Approximate values: calculated results with some random noise added.

We report the approximate HSE06 hybrid DFT energy barrier for migration within the (0 0 1) plane for interstitial oxygen (O_i) diffusion in boron nitride (BN) (P63/mmc, no. 194, hexagonal, 2- charge state) as 0.3 eV.
With approximate r2SCAN meta-GGA, the migration barrier Em in the [0 0 1] direction for interstitial gallium (Ga_i) diffusion in hafnium silicate (HfSiO4) (I41/amd, no. 141, zircon-type, 1+ charge state) is about 0.17 eV.
The migration barrier for 3D diffusion for interstitial lithium (Li_i) diffusion in gallium phosphide (GaP) (F-43m, no. 216, zinc-blende, 1+ charge state), according to approximate HSE06 hybrid DFT, is 0.89 eV.
Applied to interstitial cobalt (Co_i) diffusion in magnesium oxide (MgO) (Fm-3m, no. 225, rock-salt, neutral charge state, unpaired electrons: 1), approximate HSE06 hybrid DFT gives the migration barrier for 3D diffusion as about 0.37 eV.
The table lists the approximate r2SCAN meta-GGA migration barrier for 3D diffusion for As migration by the vacancy mechanism in Si (Fd-3m, diamond-cubic, on Si's site, paired with a vacancy of Si, charge 0, unpaired electrons: 1) as about 1.16 eV.
Modelling oxygen-vacancy-assisted migration of oxygen-site sulfur in tin monoxide (SnO) (P4/nmm, no. 129, tetragonal, 2+ charge state) with approximate r2SCAN meta-GGA, one finds that the energy barrier for migration within the (0 0 1) plane is about 0.73 eV.
